Properties predicted by machine learning for materials that may not exist (not simulated directly)

ML-r²SCAN+rVV10 run on YbSi2 (11-20) on a SrSe (100) substrate (remark: this method failed a lab check) finished: work of separation = 0.6 J/m2
ML-r²SCAN+rVV10 run on TbAs (100) on a Nb2O5 (100) substrate (remark: this method failed a lab check) finished: work of separation = 0.9 J/m2
ML-r²SCAN+rVV10 run on Sb2S3 (100) on a K2UO4 (001) substrate (remark: this method failed a lab check) finished: work of separation = 0.3 J/m2
ML-r²SCAN+rVV10 run on ZnSnF6 (01-12) on a KMgF3 (110) substrate (remark: this method failed a lab check) finished: work of separation = 0.9 J/m2
ML-r²SCAN+rVV10 run on Pt2Te3 (0001) on a Zn3Mo2O9 (001) substrate (remark: this method failed a lab check) finished: work of separation = 0.4 J/m2
ML-r²SCAN+rVV10 run on ScPt (110) on a hexagonal BN (0001) substrate (remark: this method failed a lab check) finished: work of separation = 0.4 J/m2
ML-r²SCAN+rVV10 run on YB6 (110) on an YTaO4 (001) substrate (remark: this method failed a lab check) finished: work of separation = 1.5 J/m2
ML-r²SCAN+rVV10 run on MoSe2 (0001) on a RbLuSe2 (0001) substrate (remark: this method failed a lab check) finished: work of separation = 0.3 J/m2